Surrogate-model predictions

Within surrogate HSE06, Sr substituting for Zr beside Na on the Zr site in HfZrO4 (Pc) (an ordered alloy) is found to have an association energy for Na_Zr(-1) + Sr_Zr(0) → Na_Zr–Sr_Zr(-1) of 1.11 eV. Mn substituting for Al immediately neighbouring the Sc_Al substitutional defect in wurtzite AlN was studied in ML-estimated HSE06, where its stabilization energy of the pair in Mn_Al(0) + Sc_Al(0) → Mn_Al–Sc_Al(0) equals 0.12 eV. The Ga_Si-Sc_Si complex in alpha-quartz SiO2 (P3221) was studied in estimated HSE06, where its binding energy of the complex formed via Ga_Si(-1) + Sc_Si(0) → Ga_Si–Sc_Si(-1) equals 0.66 eV. The +2 state of Mn in interstitial configuration in LaAlO3 (rhombohedral) was studied in ML-estimated r2SCAN, where its activation energy for migration equals 1.67 eV. Cl on C's site next to Te on C's site in diamond was studied in ML-estimated HSE06, where its binding energy (positive if they attract) (Fermi level at the conduction band's bottom) equals 5.17 eV. The Ge_Si-Pt_Si complex in diamond cubic Si was studied in surrogate HSE06, where its binding energy (positive if they attract) (Ge_Si(0) + Pt_Si(-1) → Ge_Si–Pt_Si(-1)) equals 0.01 eV. A ruthenium atom occupying a carbon site beside boron in place of one carbon atom in 3C-SiC (F-43m) was studied in ML-predicted HSE06 (remark: shallow levels aren't counted), where its energy of the +3/+2 transition below the conduction band bottom equals 1.52 eV. Within surrogate HSE06, substitutional sodium on the gallium sublattice next to substitutional oxygen on the nitrogen sublattice in wurtzite GaN is found to have a binding energy (positive if they attract) (Na_Ga(-1) + O_N(+1) → Na_Ga–O_N(0)) of 1.45 eV. The +1 state of Co atom at an interstitial site in SnO (tetragonal) was studied in ML-estimated r2SCAN, where its activation energy for migration equals 0.77 eV. The Al_Hf substitutional defect paired with one N atom in an interstitial position at nearest-neighbour distance in baddeleyite-type HfO2 was studied in ML-predicted HSE06, where its equilibrium binding energy at the host's own trapped hole's level equals 2.31 eV. P on Zr's site next to Ti on Zr's site in monoclinic ZrO2 was studied in ML-HSE06, where its binding energy, neutral complex from neutral partners equals 1.13 eV. Substitutional Zn on the Be site and the Ti_Be substitutional defect side by side in alpha-BeO was studied in estimated HSE06, where its reaction energy gain for Ti_Be(+2) + Zn_Be(0) → Ti_Be–Zn_Be(+2) equals 0.07 eV.